Throughout this document, values are a machine-learned model's estimates of what the named functional would produce, not calculations or measurements. Some random noise has been added.

When a layer of Au(001) on a substrate of MoB2(10-14) (rhombohedral MoB2 structure) with 1/4 ML of nitrogen sandwiched between them (remark: this method has passed no lab check, and failed one on pairs that react) is treated with ML-r2SCAN+rVV10, the relaxed separation work is 2.1 J/m².
Estimated relaxed work of separation (cost per unit area of detaching the film, with the impurity on the more favourable face) for CuAu(101) deposited over 0.61 ML of fluorine on TaSi2(11-21) (C40 structure) (remark: this method has passed no lab check, and failed one on pairs that react) (ML-r2SCAN+rVV10): about 0.4 J/m².
With the ML-r2SCAN+rVV10 functional, the relaxed interfacial work of separation for NiAl(110) deposited over chromium at a dose of 9.6e14 cm^-2 on YF3(010) (β-YF3 structure) (remark: this method failed a lab check: a work of adhesion's change between two substrates) works out to 1.02 J/m².
Estimated work of separation (relaxed separated slabs minus the joined interface, per unit area, with the impurity on its preferred side) for the In(101)/Sr-terminated SrVO3(001) (cubic perovskite structure) interface with manganese at 4.1 atoms per nm² (remark: this method has passed no lab check, and failed one on pairs that react) (ML-r2SCAN+rVV10): 0.9 J/m².
Method: ML-r2SCAN+rVV10; property: work of separation; structure: the Pt(001)-on-NaTaO3(120) (orthorhombic perovskite structure) interface carrying 13.7 atoms of chromium per square nanometre (remark: this method failed a lab check: a work of adhesion's change between two substrates); value: about 2.20 J/m².
ML-r²SCAN puts the interfacial work of separation (both surfaces relaxed, impurity retained by the one that binds it more strongly) for W-terminated WC(0001) (tungsten carbide structure) coated with Mg(0001), with carbon impurities at 1.4e15 cm⁻² at the boundary (remark: not checked against measurements) at 2.91 J/m².
Within the ML-r²SCAN approximation, the interfacial work of separation (both surfaces relaxed, impurity retained by the one that binds it more strongly) for Pt-terminated PtCoO2(0001) (delafossite structure) covered first with 2/3 ML of boron and then with Fe(110) (remark: not checked against measurements) takes the value 5.0 J/m².
